Properties predicted by machine learning for known or invented materials (not calculations)

| Formula | Symmetry | Functional | Fermi-level DOS including spin-orbit effects [per eV per atom] |
|---|---|---|---|
| CoLaZn5 | P4/mmm, No. 123 | ML-r²SCAN | 0.413 |
| Ni2Si2Sn4W | C2/c, No. 15 | ML-r²SCAN | 0.349 |